Task: estimate the ML-HSEsol result for Bi<sub>2</sub>YNa<sub>3</sub>S<sub>6</sub> (C2/m, no. 12).
Answer: static ε<sub>r</sub> 32

Q: What does ML-r2SCAN give for C<sub>15</sub>I<sub>3</sub>Br<sub>2</sub>F<sub>10</sub> (P2<sub>1</sub>/c, no. 14)?
A: The static ε<sub>r</sub> is 4.2.

Task: estimate the ML-r2SCAN result for HfP<sub>2</sub>O<sub>7</sub> (P2<sub>1</sub>, no. 4).
Answer: static ε<sub>r</sub> 7

Task: estimate the ML-r²SCAN+U and HSE06 result for Co<sub>3</sub>NiLi<sub>5</sub>Si<sub>3</sub>O<sub>12</sub> (Pc, no. 7).
Answer: static ε<sub>r</sub> 7

Q: What does ML-r²SCANh give for Hf<sub>2</sub>Ba<sub>3</sub>O<sub>7</sub> (I4/mmm, no. 139)?
A: The static ε<sub>r</sub> is 29.

Task: estimate the ML-r²SCAN+rVV10 and PBEsol+U result for TaAl6Zn3SeS13 (P-1).
Answer: static ε<sub>r</sub> 11

Q: What does ML-r²SCAN and HSE06 give for W<sub>2</sub>CuK<sub>2</sub>O<sub>8</sub> (P-1, no. 2)?
A: The static ε<sub>r</sub> is 10.

Q: What does ML-r2SCAN give for Fe<sub>2</sub>RbS<sub>3</sub> (Cmcm, no. 63)?
A: The static ε<sub>r</sub> is 9.

Task: estimate the ML-r2SCAN result for Sr2SbN3 (Cmc21).
Answer: static ε<sub>r</sub> 13

Task: estimate the ML-r2SCAN result for SrAg2SiSeTe3 (P1).
Answer: static ε<sub>r</sub> 16

Q: What does ML-r2SCAN give for FeSbO<sub>3</sub> (R3m, no. 160)?
A: The static ε<sub>r</sub> is 18.

Q: What does ML-r²SCAN+U and HSE06 give for VCuSbO<sub>6</sub> (C2/c, no. 15)?
A: The static ε<sub>r</sub> is 20.

Task: estimate the ML-r2SCAN result for olivine-type ScLiSiO<sub>4</sub>.
Answer: static ε<sub>r</sub> 11

Task: estimate the ML-r2SCAN result for Sn<sub>2</sub>Ho<sub>2</sub>O<sub>7</sub> (C2/m, no. 12).
Answer: static ε<sub>r</sub> 10

Q: What does ML-HSE06 give for BiCdSiS4 (P4/nnc)?
A: The static ε<sub>r</sub> is 14.

Task: estimate the ML-r²SCAN+rVV10 result for AlCd<sub>2</sub>NaTe<sub>4</sub> (Pmn2<sub>1</sub>, no. 31).
Answer: static ε<sub>r</sub> 9

Task: estimate the ML-r2SCAN result for Li2CdSiTeSb3 (Cm, no. 8).
Answer: static ε<sub>r</sub> 13

Q: What does ML-r²SCAN+U and HSE06 give for ZnSrGe<sub>2</sub>O<sub>6</sub> (C2/c, no. 15)?
A: The static ε<sub>r</sub> is 10.

Task: estimate the ML-r2SCAN result for CdZn<sub>3</sub>Be<sub>13</sub>Se<sub>4</sub>S<sub>12</sub> (P-1, no. 2).
Answer: static ε<sub>r</sub> 9

Q: What does ML-r²SCANh give for V<sub>2</sub>Be<sub>3</sub>O<sub>8</sub> (Cmce, no. 64)?
A: The static ε<sub>r</sub> is 9.

Task: estimate the ML-HSEsol result for Mn<sub>2</sub>CdTe<sub>3</sub> (Cc, no. 9).
Answer: static ε<sub>r</sub> 9

Task: estimate the ML-r²SCAN+rVV10 result for Lu2ZnS4 (Pnma).
Answer: static ε<sub>r</sub> 13

Task: estimate the ML-r²SCAN and r²SCAN+rVV10 result for GdKSiS<sub>4</sub> (P2<sub>1</sub>, no. 4).
Answer: static ε<sub>r</sub> 9

Task: estimate the ML-r²SCAN+U and HSE06 result for KBS2O8 (P4/ncc).
Answer: static ε<sub>r</sub> 4.9